MgLa5 (space group P4/mmm) was studied in ML-r²SCAN, where its min. plasma freq. equals 2.04 eV.

Within ML-r²SCAN, Zn2Au2Ag (space group C2/m) is found to have a min. plasma freq. of 7.49 eV.

Within ML-r²SCAN, SnZn2Mo2RhY3 (space group Amm2) is found to have a min. plasma freq. of 2.00 eV.

Ge4BiS5 (space group C2/m) was studied in ML-r²SCAN, where its min. plasma freq. equals 1.83 eV.

Au2Ag3Zn3ScLa4 (space group P3m1) was studied in ML-r²SCAN, where its min. plasma freq. equals 2.34 eV.

Within ML-r2SCAN+rVV10, Ba3Si2Bi7 (space group Cmmm) is found to have a min. plasma freq. of 2.57 eV.

Within ML-r²SCAN, PtCoGeAs (space group P3m1) is found to have a min. plasma freq. of 4.46 eV.

SrMn2Al8 (space group Pbam) was studied in ML-r²SCAN, where its min. plasma freq. equals 1.68 eV.

Within ML-r²SCAN, Ta2ZnSi2Al3 (space group P-4m2) is found to have a min. plasma freq. of 2.82 eV.

Within ML-r²SCAN, Ir7Pt3 (space group C2/m) is found to have a min. plasma freq. of 6.63 eV.

Hf4C2SbS (space group Pm) was studied in ML-r²SCAN, where its min. plasma freq. equals 2.18 eV.

NaPdSb4 (space group P21/c) was studied in ML-r²SCAN, where its min. plasma freq. equals 2.91 eV.

NiAuLaC2 (space group R3) was studied in ML-r²SCAN, where its min. plasma freq. equals 2.34 eV.

Within ML-r²SCAN, Al2RhTa (space group Pma2) is found to have a min. plasma freq. of 2.53 eV.

Within ML-r2SCAN+rVV10, BiTi3NTe (space group P21/m) is found to have a min. plasma freq. of 1.36 eV.

strontium monofluoride (space group P4/nmm) was studied in ML-r2SCAN+rVV10, where its min. plasma freq. equals 0.58 eV.

Within ML-r²SCAN, Cu4Pd7Eu (space group P-1) is found to have a min. plasma freq. of 2.85 eV.

Ba2Pd2Sn (space group I41/a) was studied in ML-r²SCAN, where its min. plasma freq. equals 1.51 eV.

Pd4Ba5S (space group P-4m2) was studied in ML-r2SCAN+rVV10, where its min. plasma freq. equals 0.84 eV.

Zn11RhBa (space group C2/m) was studied in ML-r²SCAN, where its min. plasma freq. equals 3.69 eV.

Zn2TaBe3 (space group P4/mmm) was studied in ML-r²SCAN, where its min. plasma freq. equals 4.39 eV.

Within ML-r²SCAN, AuRh8Ca3 (space group R3m) is found to have a min. plasma freq. of 3.98 eV.

SnCo2LaP (space group I4mm) was studied in ML-r²SCAN, where its min. plasma freq. equals 3.27 eV.

Within ML-r²SCAN, Pd4ZrSr (space group P6/mmm) is found to have a min. plasma freq. of 2.97 eV.